Surrogate-model predictions

surrogate r2SCAN+rVV10 gives V2O5(001)/Ac2O3(0001) a work of separation of 1.8 J m-2.